Estimated by a model fitted to DFT

Compound  Functional  Remark  Work of separation (WoS) [J m-2]
Ga2AsP(001) [zincblende (100)] covered by lithium chloride (100)  ML-predicted r²SCAN+rVV10  -  0.31
gadolinium aluminate (100) covered by gadolinium titanate (110)  ML-predicted r²SCAN+rVV10  -  1.33
Bi2OS2(001) covered by sodium chloride (100)  ML-predicted r²SCAN+rVV10  -  0.51
rubidium tetrafluoroaluminate (100) covered by titanium nitride (100)  ML-predicted r²SCAN+rVV10  this method failed a lab check: work of separation  0.57
silicon disulfide (110) covered by Ga2AsP(001) [zincblende (100)]  ML-predicted r²SCAN+rVV10  -  0.2
BaCu2Se2(101) covered by β-Co(111)  ML-predicted r²SCAN+rVV10  this method failed a lab check: work of separation  1.94
YIr2(111) covered by beryllium(0001)  ML-predicted r²SCAN+rVV10  -  3.33
Co2FeSi(100) covered by osmium(10-11)  ML-predicted r²SCAN+rVV10  -  5.41